compound	space group	system	functional	remark	result
stannite copper cadmium germanium sulfide	-	-	ML-r²SCAN	-	absolute value of the hydrostatic piezoelectric modulus dh 0.07 pC/N
GeAs4Se7	#164	-	ML-r²SCAN+rVV10	-	vib. free energy (50 K) 21.6 meV per atom
V4Mo3Pt	#123	-	ML-r²SCAN	-	ρ0λ product 13.3 ×10⁻¹⁶ Ω m²
dicalcium germanide (Ca2Ge)	#225	-	ML-r²SCAN	-	highest polar LO phonon frequency 219 cm^-1
YbRhIn2	#63	-	ML-r²SCAN	-	absorption cross section per unit volume of a small sphere in water from 400 to 700 nm 18.1 μm²/μm³
glassy SiO2-La2O3-Al2O3 (molar ratio 79.5:15.1:5.4)	-	-	ML-r²SCAN with HSE06's shift	a learned potential made the glass; this method failed a lab check	real part of the refractive index at 633 nm 1.653
LaZnInGe2	C2/m	-	ML-r²SCAN	-	ρ0λ product 40.0 ×10⁻¹⁶ Ω m²
Y2(CO3)3	I213	Cl on O's site, in the growth that favours it most	ML-r²SCAN with HSE06 band edges	further charges may be stable	defect formation energy of the +1 charge state for EF at the valence band edge -1.69 eV
CrZnAl2	#119	-	ML-r²SCAN	-	ρ 4.89 g cm⁻³
Zr10Pa2N3	#21	-	ML-r²SCAN	-	ΘD 339 K
RaBiO(AsO4)	#2	-	ML-r²SCAN	-	conduction-band Fröhlich electron–phonon coupling constant 3.38
PbSc2ZrO6	#12	-	ML-r²SCAN+rVV10	-	Young's modulus (Y) 171 GPa